Within ML-r²SCAN+rVV10 shifted to the HSE06 gap, Ag1 F12 V2 in P-1, #2 is found to have an α at 589 nm (direct transitions only) of 0.0 per μm.
Within ML-r²SCAN+rVV10 shifted to the HSE06 gap, Ga10 H9 I3 N2 in C2/c, #15 is found to have an α at 589 nm (direct transitions only) of 0.2 per μm.